PdNb2O6 (space group R32) by ML-HSE06 → electronic dielectric constant 5.96
AuSnF6 (space group P-1) by ML-HSE06 → electronic dielectric constant 2.52
cubic CoSbS (space group #198) by ML-r2SCAN → ion-clamped dielectric constant (r²SCAN) 20.8
monoclinic MnSO₄ (space group #14) by ML-r2SCAN → electronic dielectric constant 2.83
Ca9Bi4Se3O24 (space group P21/c) by ML-r2SCAN → ion-clamped dielectric constant (r²SCAN) 4.52
rhombohedral Y₃FeRu₄O₁₄ (space group #166) by ML-HSE06 → electronic dielectric constant 6.69
monoclinic SrHfBi₁₂O₂₁ (space group #4) by ML-HSE06, on the structure from r2SCANh → ion-clamped dielectric constant from the HSE06 hybrid functional 4.98
orthorhombic Ba₂CdGeS₅ (space group #36) by ML-HSE06 → electronic dielectric constant 5.21
monoclinic InSc₃S₆ (space group #11) by ML-r2SCAN → electronic dielectric constant 7.76
monoclinic Ca₂NiIrO₆ (space group #14) by ML-HSE06 → electronic dielectric constant 6.33
cubic KMnPbBr₅ (space group #224) by ML-r2SCAN and r2SCAN+rVV10 → electronic dielectric constant 3.55
monoclinic MgBeSe₂ (space group #8) by ML-r2SCAN → electronic dielectric constant 4.92
monoclinic MnIn₂O₄ (space group #15) by ML-HSE06 → electronic dielectric constant 4.11
Sn(SO3)2 (space group P21/c) by ML-r2SCAN → electronic dielectric constant 3.06
monoclinic Li₂Si₂O₅·10H₂O (space group #5) by ML-HSE06 → electronic dielectric constant 2.18
NiAu2F8 (space group C2) by ML-r2SCAN+U → electronic dielectric constant 2.93
triclinic Y₁₆At₇Br₁₆Cl (space group #1) by ML-HSE06 → electronic dielectric constant 6.62
rhombohedral Ba₃Mg₂O₂N₂ (space group #166) by ML-HSE06 → electronic dielectric constant 4.98
trigonal FeTi₂O₅ (space group #143) by ML-HSE06, on the structure from r2SCAN+U → ion-clamped dielectric constant from the HSE06 hybrid functional 5.48
tetragonal Cs₃In₂LuTe₆ (space group #140) by ML-r2SCAN → ion-clamped dielectric constant (r²SCAN) 6.07
trigonal Hf₃ZrFe₄F₂₄ (space group #164) by ML-HSE06 → electronic dielectric constant 2.09
orthorhombic Zn₄Ga₁₄Cu₂As₁₄S₅ (space group #44) by ML-HSE06 → electronic dielectric constant 9.4
trigonal Ga₂SiN₃ (space group #157) by ML-r2SCAN → ion-clamped dielectric constant (r²SCAN) 5.18
monoclinic AlZnRhF₈ (space group #12) by ML-HSE06 → electronic dielectric constant 2.38